Machine-learning estimates, not calculations

At the ML-HSE06 level, the nearest-neighbour pair of Ta substituting for Al and Cl occupying one O site in alpha-Al2O3 in R-3c shows a binding energy in the neutral charge state of 1.91 eV.
At the ML-predicted HSE06 level, a nearest-neighbor pair of Sr at a Zr site and Cu on the Zr site in monoclinic ZrO2 (remark: shallow levels aren't counted) shows a position of the -3/-4 level above the VBM of 2.64 eV.
At the estimated HSE06 level, a complex of Hf substituting for Al and interstitial C in wurtzite AlN shows a binding energy of the complex formed via Hf_Al(+1) + C_i(+2) → Hf_Al–C_i(+3) of -0.9 eV.
According to estimated HSE06, a nearest-neighbor pair of interstitial Mn and a W_Si substitution in zinc-blende SiGe (an ordered alloy) has a binding energy (positive if they attract) (Fermi level at mid-gap) of 0.71 eV.
According to estimated HSE06, oxygen substituting for carbon paired with a chromium atom at an interstitial site in diamond (remark: shallow levels aren't counted) has a location of ε(+2/+1) above the valence band edge of 0.52 eV.
At the estimated r2SCAN level, the +2 state of interstitially diffusing Cu in bulk 2H-MoS2 shows an activation energy for migration of 0.64 eV.
At the surrogate HSE06 level, a complex of an extra, interstitial Co atom and a Cu interstitial in 2H-WSe2 in P63/mmc shows a binding energy (positive if they attract) (Fermi level at the valence band's top) of -0.26 eV.
At the estimated HSE06 level, Sb on Sn's site next to interstitial N in alpha-SnO in P4/nmm shows an energy gain upon Sb_Sn(+1) + N_i(-1) → Sb_Sn–N_i(0) of 0.52 eV.
At the estimated HSE06 level, a nearest-neighbor pair of a Nb atom occupying a Hf site and a La atom occupying a Hf site in HfO2 in Pca21 shows a stabilization energy of the pair in La_Hf(-1) + Nb_Hf(0) → La_Hf–Nb_Hf(-1) of 0.17 eV.
According to ML-HSE06, the C_N-F_i complex in cubic BN (remark: shallow levels aren't counted) has a thermodynamic charge transition level (+1/0) from the valence band of 0.38 eV.
According to ML-predicted HSE06, Re on Ti's site next to Zr on Ti's site in rutile TiO2 (remark: shallow levels aren't counted) has a distance of the +1/0 level below the conduction band of 0.5 eV.
At the ML-estimated HSE06 level, a complex of N in place of one O atom and a Ni_i interstitial in Si2N2O in Cmc21 (remark: shallow levels aren't counted) shows a transition level below conduction band (-1/-3) of 0.02 eV.